Approximate values: calculated results with some random noise added.

For vacancy-assisted diffusion of substitutional Co on Ni sites in fluorite-type nickel disilicide (remark: The final single points moved r2SCAN's barrier by +0.30 eV, so it depends on the k-points, or on which electronic state a run finds; In r2SCAN the search met a form with two or more host atoms on other elements' sites, 2.0 eV under the path's top; The r2SCAN search in 96 sites also met a path whose top is at only about 3.0 eV), the maximum saddle-point energy of jumps in which the solute moves at the approximate r²SCAN level of theory is about 4.5 eV.
Modelling S_O-Sn_Zn in wurtzite zinc oxide (P6₃mc, #186) with approximate r²SCAN, one finds that the energy of the lowest-lying structure found with net charge +2 and pair distance 3.23 Å, referenced to the closest pair is about -0.1 eV.
The approximate r²SCAN+rVV10 with HSE06 band edges data give the VBM of SiGe relative to Bi₂Te₃ for the cubic SiGe(110)/rhombohedral Bi₂Te₃(0001) heterojunction as about 0.9 eV.
The approximate r²SCAN (VASP, relaxed) data give the energy of segregation from the bulk for a-Co₀.₅₀Si₀.₅₀/Si interface model 3 with Ga_Si in plane 3 (site 4, 4 Si in the first shell) as about -0.39 eV.
Turning to the InAs₁₋ₓPₓ (x = 0.1875)–InₓGa₁₋ₓAs (x = 0.9375) heterointerface, (001) orientation, at the in-plane lattice constant of InAs₀.₈₁₂₅P₀.₁₈₇₅, the approximate HSE06 + spin-orbit coupling CBM of In₀.₉₃₇₅Ga₀.₀₆₂₅As relative to InAs₀.₈₁₂₅P₀.₁₈₇₅ amounts to -0.01 eV.
Estimated VBM of ZrSe₂ relative to PdS₂ for PdS2 on ZrSe2 (remark: this method failed a lab check: barrier for holes) (approximate r²SCAN+rVV10 with HSE06 band edges): about -0.06 eV.
The table lists the approximate r²SCAN+rVV10 with HSE06 band edges CBM of PbSe relative to TeO₂ for Fm-3m PbSe(111) on P41212 TeO2(110) as -1.4 eV.
If you need the CBM of WTe₂ relative to PbI₂ for WTe2 on PbI2, approximate r²SCAN+rVV10 with HSE06 band edges gives 0.5 eV.
According to approximate r²SCAN+rVV10 with HSE06 band edges, the CBM of LaCuOS relative to AlP for the tetragonal LaCuOS(102)/cubic AlP(100) heterojunction equals about 0.94 eV.
The approximate HSE result for the metastable acceptor level (0/-1) below E_c of F_O-S_O in monoclinic hafnium oxide (P2₁/c, #14) (remark: a level of F_O–S_O may be missing) is 0.2 eV.
Q: What is the approximate HSE06 + spin-orbit coupling CBM of Al₀.₆₂₅Ga₀.₃₇₅P₀.₇₅Sb₀.₂₅ relative to Ge for Ge/Al0.625Ga0.375P0.75Sb0.25 on Ge(110) (remark: this method failed a lab check: barrier for electrons)? A: about 0.32 eV.
What does approximate r²SCAN give for the migration barrier in the (0 0 1) plane of interstitial In (Inᵢ) diffusion in wurtzite zinc oxide (triply positive) (remark: r2SCAN's barrier changed by +0.34 eV from the smaller supercell to the larger, so it may not be converged in the cell's size)? 1.70 eV.
The value we adopt for the approximate HSE energy difference ΔE (substitutional site in the 2nd Si atomic plane minus main interfacial site) of Pb in place of Ge or Si at the interface of Si0.75Ge0.25 on Si(001) (1.69×10¹⁴ per cm²) (remark: the alloy is an ordered stand-in) is 0.0 eV.
If approximate PBE0 is used for Zr_Hf-Cuᵢ in monoclinic hafnium oxide, the resulting transition level (+1/-1) above E_v is about 4.91 eV.
In this work, the CBM of GaAs₀.₂₅P₀.₇₅ relative to GaAs₀.₁₈₇₅P₀.₃₁₂₅Sb₀.₅ for GaAs0.1875P0.3125Sb0.5/GaAs0.25P0.75 on GaAs(110) at the approximate HSE06 + spin-orbit coupling level is about 0.19 eV.
